Properties predicted by machine learning for materials that may not exist (not first-principles results)

ML-r2SCAN meta-GGA run on CInLaN₂O₂ in P3m1 (remark: without LO-TO splitting) finished: top zone-centre optical mode = 2242 cm^-1
ML-r2SCAN+U run on CoO₄PdRb₂ in Amm2 (remark: without LO-TO splitting) finished: top zone-centre optical mode = 691 cm^-1
ML-r2SCAN+rVV10 run on Cl₆KRb₂Tl in P2 (remark: without LO-TO splitting) finished: top zone-centre optical mode = 265 cm^-1
ML-r2SCAN+rVV10 run on NaIn2PSe2 in I-4m2 (remark: without LO-TO splitting) finished: top zone-centre optical mode = 315 cm^-1
ML-HSE06 hybrid DFT run on O₃Sr₂Zn in P2/c (remark: without LO-TO splitting) finished: top zone-centre optical mode = 616 cm^-1
ML-r2SCAN meta-GGA run on Sc14Sb2As9N5 in P63mc (remark: without LO-TO splitting) finished: top zone-centre optical mode = 551 cm^-1
ML-r2SCAN+rVV10 run on CaCl₂HNa in P4/nmm (remark: without LO-TO splitting) finished: top zone-centre optical mode = 1043 cm^-1
ML-r2SCAN+rVV10 run on RbSr2AsI2 in R-3m (remark: without LO-TO splitting) finished: top zone-centre optical mode = 167 cm^-1
ML-r2SCAN+rVV10 run on Sc3InTe6 in Pnnm (remark: without LO-TO splitting) finished: top zone-centre optical mode = 255 cm^-1
ML-r2SCAN meta-GGA run on O₈SiSrV₂ in P6₃/mmc (remark: without LO-TO splitting) finished: top zone-centre optical mode = 1055 cm^-1
ML-r2SCAN meta-GGA run on AlBO₃ in Cc (remark: without LO-TO splitting) finished: top zone-centre optical mode = 1306 cm^-1
ML-r2SCAN+U run on BaFe3(KO4)3 in Imma (remark: without LO-TO splitting) finished: top zone-centre optical mode = 888 cm^-1